Values estimated by a neural network for materials that may not exist

Sr4CeTh3As8 [R-3m]
functional: ML-HSE06
predicted energy band gap: 0.89 eV

Al16O23 [C2]
functional: ML-HSE06
predicted energy band gap: 4.75 eV

Hf2SeCaO8 [P-1]
functional: ML-HSE06
predicted energy band gap: 4.02 eV

CaZnTeSe [R3m]
functional: ML-HSE06
predicted energy band gap: 2.54 eV

La4RuTh5O18 [P1]
functional: ML-HSE06
predicted energy band gap: 2.38 eV

MnMoO [Imm2]
functional: ML-HSE06
predicted energy band gap: 0.00 eV

NaBa4PdO4(CO3)2 [I-42m]
functional: ML-GW (G₀W₀@r²SCAN)
predicted energy band gap: 2.26 eV

HgGe2Sn2O7 [P-1]
functional: ML-GW (G₀W₀@r²SCAN)
predicted energy band gap: 3.58 eV

HgZnI4 [I-4]
functional: ML-GW (G₀W₀@r²SCAN)
predicted energy band gap: 3.40 eV

Ca10Ge5Pd2Pt3 [P42/mnm]
functional: ML-HSE06
predicted energy band gap: 0.00 eV

CdHg3(OH)Se3Cl [P21/m]
functional: ML-HSE06+D3
predicted energy band gap: 1.37 eV

Be2SnSiP4 [Pmn21]
functional: ML-evGW0
predicted energy band gap: 1.80 eV

Cr2O3F3 [Cm]
functional: ML-HSE06
predicted energy band gap: 2.01 eV

Si2Ni3PdP4 [P-4m2]
functional: ML-HSE06
predicted energy band gap: 0.00 eV

Zn2GaPN4 [I-4]
functional: ML-HSE06
predicted energy band gap: 3.92 eV

EuMn5V3Sn3O23 [P4/mmm]
functional: ML-HSE06
predicted energy band gap: 0.30 eV